Surrogate-model predictions for known or invented materials:

Fm-3m NdTe(100) on P3121 AlAsO4(01-12) by ML-r2SCAN+rVV10 with HSE06 band edges (remark: this method failed a lab check; 4f levels left out) => hole barrier 5.26 eV
Im-3m W(110) on P4/nmm BiOF(001) by ML-r2SCAN+rVV10 with HSE06 band edges (remark: this method failed a lab check) => hole barrier 3.49 eV
trigonal Ti3O(0001) on cubic InSb(111)A by ML-r2SCAN+rVV10 with HSE06 band edges (remark: this method failed a lab check) => hole barrier 0.23 eV
tetragonal FePd(001) on tetragonal CdGeAs2(110) by ML-r2SCAN+rVV10 with HSE06 band edges (remark: this method failed a lab check) => hole barrier 0.54 eV
cubic LaH2(111) on tetragonal SnO(001) by ML-r2SCAN+rVV10 with HSE06 band edges (remark: this method failed a lab check) => hole barrier 0.55 eV
P-6m2 LiPd(0001) on I4/mmm Bi2O2Se(101) by ML-r2SCAN+rVV10 with HSE06 band edges (remark: this method failed a lab check) => hole barrier 1.44 eV
cubic YB12(111) on cubic BeS(100) by ML-r2SCAN+rVV10 with HSE06 band edges (remark: this method failed a lab check) => hole barrier 2.17 eV
tetragonal NbP(001) on trigonal Ge2Sb2Te5(0001) by ML-r2SCAN+rVV10 with HSE06 band edges (remark: this method failed a lab check) => hole barrier 0.34 eV
cubic NiAl(110) on tetragonal K2UO4(001) by ML-r2SCAN+rVV10 with HSE06 band edges (remark: this method failed a lab check) => hole barrier 2.06 eV
orthorhombic SrSn(111) on tetragonal TeO2(100) by ML-r2SCAN+rVV10 with HSE06 band edges (remark: this method failed a lab check) => hole barrier 2.87 eV
hexagonal Zr(10-10) on monoclinic Y2SiO5(20-1) by ML-r2SCAN+rVV10 with HSE06 band edges (remark: this method failed a lab check) => hole barrier 5.05 eV
orthorhombic ScSi(111) on tetragonal AgYTe2(001), coincidence cell 2 by ML-r2SCAN+rVV10 with HSE06 band edges (remark: this method failed a lab check) => hole barrier 0.94 eV
monoclinic NbAs2(20-1) on orthorhombic Ag2SeO4(001) by ML-r2SCAN+rVV10 with HSE06 band edges (remark: this method failed a lab check) => hole barrier 1.76 eV
Pm-3m SrTl(110) on R-3m AgScO2(01-12) by ML-r2SCAN+rVV10 with HSE06 band edges (remark: this method failed a lab check) => hole barrier 2.68 eV
hexagonal Ti(0001) on orthorhombic GeSe(100) by ML-r2SCAN+rVV10 with HSE06 band edges (remark: this method failed a lab check) => hole barrier 1.06 eV
anti-ThCr2Si2-type Gd2BiO2(101) on monoclinic Bi2Se3(010) by ML-r2SCAN+rVV10 with HSE06 band edges (remark: this method failed a lab check; 4f levels left out) => hole barrier 1.16 eV